Estimates for ideal, clean interfaces

[estimated r²SCAN+rVV10] VNi₃ (001) (I4/mmm)/indium niobate (111̄) (P2/c) junction (remark: this method failed a lab check: work of separation): interfacial work of separation = 2.6 J m-2
[estimated r²SCAN+rVV10] Ag₃Sn (100) (Pmmn)/barium zinc oxysulfide (110) (Cmcm) junction (remark: this method failed a lab check: work of separation): interfacial work of separation = 0.9 J m-2
[estimated r²SCAN+rVV10] BaAg₅ (112̄1) (P6/mmm)/iron monosilicide (110) (P2₁3) junction (remark: this method failed a lab check: work of separation): interfacial work of separation = 2.1 J m-2
[estimated r²SCAN+rVV10] titanium disilicide (001) (Cmcm)/Ag₂BaS₂ (101̄1) (P3̄m1) junction (remark: this method failed a lab check: work of separation): interfacial work of separation = 1 J m-2
[estimated r²SCAN+rVV10] Mo₃Ge (100) (Pm3̄n)/VNi₃ (001) (I4/mmm) junction: interfacial work of separation = 5 J m-2
[estimated r²SCAN+rVV10] La(001) on O-ended PdCoO2(0001) (delafossite structure) (remark: this method has passed no lab check, and failed one on pairs that react): interfacial work of separation = 5.2 J m-2
[estimated r²SCAN+rVV10] Pd₃S (001) (Cmcm)/cobalt monosilicide (100) (P2₁3) junction: interfacial work of separation = 3.1 J m-2
[estimated r²SCAN+rVV10] ZrRu (110) (Pm3̄m)/SrCaSi (100) (Pnma) junction (remark: this method failed a lab check: work of separation): interfacial work of separation = 1.7 J m-2
[estimated r²SCAN+rVV10] praseodymium scandate (001) (Pnma)/boron phosphide (110) (F4̄3m) junction: interfacial work of separation = 1.7 J m-2
[estimated r²SCAN+rVV10] Sr₃BiN (110) (Pm3̄m)/cesium hexachloroplatinate (110) (Fm3̄m) junction: interfacial work of separation = 1.2 J m-2
[estimated r²SCAN+rVV10] HfW₂ (110) (Fd3̄m)/scandium diboride (101̄1) (P6/mmm) junction: interfacial work of separation = 4.4 J m-2
[estimated r²SCAN+rVV10] Pmmn CuTe(001) on C2/c Y2SiO5(11-1) (remark: this method failed a lab check: work of separation): interfacial work of separation = 0.4 J m-2
[estimated r²SCAN+rVV10] Nb₅Se₄ (110) (I4/m)/Ca₄Bi₂O (001) (I4/mmm) junction (remark: this method failed a lab check: work of separation): interfacial work of separation = 0.6 J m-2
[estimated r²SCAN+rVV10] indium oxide (110) (bixbyite structure)/nickel monoaluminide (110) interface (remark: this method failed a lab check: a work of adhesion's change between two substrates): interfacial work of separation = 1.9 J m-2
[estimated r²SCAN+rVV10] TiNb₃O₆ (101̄1) (R3̄)/thallium chloride (110) (Pm3̄m) junction: interfacial work of separation = 0.9 J m-2
[estimated r²SCAN+rVV10] calcium hydride iodide (001) (P4/nmm)/CuPN₂ (101) (I4̄2d) junction: interfacial work of separation = 0.4 J m-2
[estimated r²SCAN+rVV10] LaZn (111) (Pm3̄m)/Ti₂Se (010) (Pnnm) junction: interfacial work of separation = 2.3 J m-2
[estimated r²SCAN+rVV10] Co₂AlSi₂ (112̄0) (P3̄m1)/VRh₃ (110) (Pm3̄m) junction: interfacial work of separation = 4.4 J m-2
[estimated r²SCAN+rVV10] P63/mmc C(0001) on I4/mmm In(001): interfacial work of separation = 0.3 J m-2
[estimated r²SCAN+rVV10] scandium monotelluride (101̄1) (P6₃/mmc)/boron arsenide (110) (F4̄3m) junction (remark: this method failed a lab check: work of separation): interfacial work of separation = 1.5 J m-2
[estimated r²SCAN+rVV10] Cu₃Sn (001) (Pmmn)/beryllium oxide (101̄0) (P6₃mc) junction (remark: this method failed a lab check: work of separation): interfacial work of separation = 0.8 J m-2
[estimated r²SCAN+rVV10] titanium monosilicide (110) (Pnma)/tungsten carbide (112̄0) (P6̄m2) junction: interfacial work of separation = 3.9 J m-2
[estimated r²SCAN+rVV10] YRh₂ (110) (Fd3̄m)/titanium diboride (101̄1) (P6/mmm) junction: interfacial work of separation = 3.9 J m-2
[estimated r²SCAN+rVV10] B₁₃C₂ (0001) (R3̄m)/platinum (111) (Fm3̄m) junction: interfacial work of separation = 5 J m-2
[estimated r²SCAN+rVV10] nickel disilicide (110) (Fm3̄m)/scandium monoselenide (100) (Fm3̄m) junction: interfacial work of separation = 1.6 J m-2
[estimated r²SCAN+rVV10] cobalt monogermanide (110) (C2/m)/zirconium monotelluride (101̄0) (P6̄m2) junction: interfacial work of separation = 1.2 J m-2
[estimated r²SCAN+rVV10] copper (111) (Fm3̄m)/calcium metaantimonate (101̄1) (P3̄1m) junction (remark: this method failed a lab check: work of separation): interfacial work of separation = 1.5 J m-2
[estimated r²SCAN+rVV10] SrPd₅ (101̄0) (P6/mmm)/carbon (100) (Fd3̄m) junction (remark: this method failed a lab check: work of separation): interfacial work of separation = 3.5 J m-2
[estimated r²SCAN+rVV10] nickel (111) (Fm3̄m)/indium disilicate (110) (C2/m) junction (remark: this method failed a lab check: work of separation): interfacial work of separation = 1.5 J m-2
[estimated r²SCAN+rVV10] barium peroxide (001) (I4/mmm)/calcium stannate (001) (Pnma) junction: interfacial work of separation = 0.8 J m-2
[estimated r²SCAN+rVV10] alumina (100) (β-gallia structure)/hafnium (0001) interface (remark: this method failed a lab check: a work of adhesion's change between two substrates): interfacial work of separation = 1.3 J m-2
[estimated r²SCAN+rVV10] molybdenum phosphide (0001) (P6̄m2)/molybdenum diboride (011̄2) (R3̄m) junction: interfacial work of separation = 4.7 J m-2